# Neural-network predictions for possibly hypothetical materials (not calculations)

Sr3In3NbSi2O14 [P321] / ML-r²SCAN / hole mass parallel to the c-axis 3.2 m_0
CsKZrCl6 [No. 163] / ML-r2SCAN+rVV10 / hole mass parallel to the c-axis 19.8 m_0
HgTaO3 [No. 162] / ML-r²SCAN / hole mass parallel to the c-axis 0.47 m_0
RbGaAl2Br8 [No. 148] / ML-r2SCAN+rVV10 / hole mass parallel to the c-axis 6.5 m_0